Machine-learning estimates, not calculations

Task: estimate the ML-estimated r2SCAN result for interstitial W atoms carrying total charge +2 in In2O3 (bixbyite).
Answer: migration enthalpy 1.85 eV